Calculated results with some random noise added

{"compound": "baddeleyite-type hafnia", "system": "W dopant on a Hf site complexed with a H interstitial (W_Hf–H_i)", "method": "approximate DFT-HSE06", "(3+/2+) CTL above the VBM [eV]": 2.8}